A fitted model's guesses for known or invented materials (not simulated directly):

We ran ML-r²SCAN+rVV10 with HSE06 band edges on monolayer SnS2 on Ni(111) (remark: this method failed a lab check) and found that its electron barrier is 0.33 eV.

When rhombohedral AlOsRu6Zr6 (No. 148) is calculated with ML-r²SCAN, the predicted band gap is 0.00 eV.